A fitted model's guesses for known or invented materials:

Crystal & Functional & Schottky barrier height for electrons [eV] \\
\hline
Co (0001) bonded to GaPO4 (01−12) & ML-r2SCAN+rVV10 with HSE06 band edges & 2.60 \\
Os (0001) bonded to Mg2SiO4 (100) & ML-r2SCAN+rVV10 with HSE06 band edges & 3.66 \\
Nb (110) bonded to KBr (001) & ML-r2SCAN+rVV10 with HSE06 band edges & 1.35 \\
Hf (0001) bonded to LiYF4 (112) & ML-r2SCAN+rVV10 with HSE06 band edges & 3.26 \\
CuAu (101) bonded to Zr-terminated SrZrO3 (010) & ML-r2SCAN+rVV10 with HSE06 band edges & 2.30 \\
Pt (001) bonded to YAlO3 (100) & ML-r2SCAN+rVV10 with HSE06 band edges & 4.04 \\
Ru (0001) bonded to diamond-type C (111) & ML-r2SCAN+rVV10 with HSE06 band edges & 4.04 \\
W(110) on Ta3N5(011) (pseudobrookite structure) & ML-r2SCAN+rVV10 with HSE06 band edges & 0.26 \\
CuPd (110) bonded to Hf-terminated SrHfO3 (101) & ML-r2SCAN+rVV10 with HSE06 band edges & 3.05 \\
Zr (0001) bonded to Ta2O5 (111) & ML-r2SCAN+rVV10 with HSE06 band edges & 0.59 \\
Pd (001) bonded to ZnO (10−10) & ML-r2SCAN+rVV10 with HSE06 band edges & 0.63 \\
NiAl (110) bonded to Ta3N5 (011) & ML-r2SCAN+rVV10 with HSE06 band edges & 0.17 \\
Zr (0001) bonded to V2O5 (001) & ML-r2SCAN+rVV10 with HSE06 band edges & 0.44 \\
Mo (110) bonded to PbWO4 (101) & ML-r2SCAN+rVV10 with HSE06 band edges & 1.41 \\
Pd(111) on Al2O3(100) (β-gallia structure) & ML-r2SCAN+rVV10 with HSE06 band edges & 3.27 \\
NiAl (110) bonded to ZnO (10−10) & ML-r2SCAN+rVV10 with HSE06 band edges & -0.05 \\